Compound; Theory; Shortest distance across the interface [Å]
Ba₂CaWO₆ (110)/hexagonal GaN (101̄0) stack; ML-r2SCAN+rVV10; 1.91
P-3m1 Sc2C(0001) on P63/mmc BN(0001); ML-r2SCAN+rVV10; 2.56
ScNiBi (110)/PaN (110) stack; ML-r2SCAN+rVV10; 2.12
Ru (101̄0)/Y₃TaO₇ (010) stack; ML-r2SCAN+rVV10; 2.01
PrMg₂ (111)/AgAlS₂ (101) stack; ML-r2SCAN+rVV10; 2.56
FePt (001)/GaSb (110) stack; ML-r2SCAN+rVV10; 2.51
RbIO₃ (112̄0)/RuAs₂ (010) stack; ML-r2SCAN+rVV10; 1.94
ZrH₂ (101)/Ca₄P₂O (001) stack; ML-r2SCAN+rVV10; 2.36